These notes report only estimates from a machine-learned model of what the named methods would give, not calculations or measurements. Some random noise has been added.

Property: binding energy (neutral pair from neutral constituents, > 0 is attractive); system: a Na-for-Si substitution next to a Sb-for-Ge substitution (Na_Si–Sb_Ge) in zinc-blende SiGe (ordered alloy); ML-estimated HSE06 value: 2.14 eV.
The short answer is that the ML-estimated HSE06 binding energy (positive if they attract) (between neutral defects) for a complex of a Ta dopant on a Ge site and a Na dopant on a Ge site in zincblende Si<sub>0.5</sub>Ge<sub>0.5</sub> (alloy in an ordered configuration) is 1.60 eV.
Estimated pair binding energy for neutral pair from neutral constituents (positive = bound) for Ni on Ge's site next to interstitial vanadium in zinc-blende SiGe (F-43m, an ordered alloy) (ML-estimated HSE06): about 1.95 eV.
The value we adopt for the ML-estimated HSE06 sequential binding energy (energy with which the preformed neutral cluster holds one further neutral interstitial) of the dopant-decorated vacancy Zn2V in silicon-I after capturing the chromium interstitial is 2.18 eV.
ML-estimated HSE06 puts the overall binding energy for the dopant-decorated vacancy SnSb2V in silicon (remark: all defects neutral) at 4.0 eV.
With the ML-estimated HSE06 functional, the pair binding energy for neutral defects (isolated defects minus complex) for C on Si's site next to interstitial Cu in zinc-blende SiGe (F-43m, an ordered alloy) works out to about 0.1 eV.
